Estimated by a model fitted to DFT

ML-predicted HSE06 hybrid DFT predicts that a substitutional silver impurity at the hafnium site paired with a substitutional lutetium impurity at the hafnium site (Ag_Hf–Lu_Hf) in monoclinic hafnium oxide (space group P21/c) has an E_b (Ag_Hf′ + Lu_Hf′ -> (Ag_Hf-Lu_Hf)′′, energy cost of separating the pair) of 0.14 eV.
surrogate HSE06 hybrid DFT gives a substitutional sodium impurity at the aluminum site paired with a substitutional titanium impurity at the aluminum site (Na_Al–Ti_Al) in alpha-alumina (space group R-3c) an E_b (Na_Al• + Ti_Al• -> (Na_Al-Ti_Al)••, energy cost of separating the pair) of 0.08 eV.
surrogate HSE06 hybrid DFT gives a substitutional palladium atom paired with interstitial silicon (Pd_Si–Si_i) in silicon-I an E_b (neutral defects, energy cost of separating the pair) of 2.47 eV.
ML-HSE06 hybrid DFT gives a substitutional barium impurity at the silicon site paired with a substitutional nitrogen impurity at the oxygen site (Ba_Si–N_O) in alpha-quartz silica (space group P3221) an E_b (E_F at midgap, energy cost of separating the pair) of 1.36 eV.
surrogate HSE06 hybrid DFT predicts that a substitutional nitrogen impurity at the oxygen site paired with a substitutional tin impurity at the zirconium site (N_O–Sn_Zr) in monoclinic zirconia has an E_b (neutral defects, energy cost of separating the pair) of 0.37 eV.
ML-HSE06 hybrid DFT predicts that a substitutional palladium impurity at the carbon site paired with a substitutional tellurium impurity at the carbon site (Pd_C–Te_C) in 4H-silicon carbide has an E_b (Pd_C′ + Te_C•• -> (Pd_C-Te_C)•, energy cost of separating the pair) of 1.04 eV.
ML-predicted HSE06 hybrid DFT predicts that a substitutional manganese impurity at the gallium site paired with a substitutional yttrium impurity at the gallium site (Mn_Ga–Y_Ga) in wurtzite gallium nitride (space group P63mc) has an E_b (Mn_Ga•• + Y_Ga× -> (Mn_Ga-Y_Ga)••, energy cost of separating the pair) of 0.22 eV.
estimated HSE06 hybrid DFT gives a substitutional carbon impurity at the nitrogen site paired with a substitutional phosphorus impurity at the aluminum site (C_N–P_Al) in 2H-aluminum nitride an E_b (C_N× + P_Al•• -> (C_N-P_Al)••, energy cost of separating the pair) of 0.82 eV.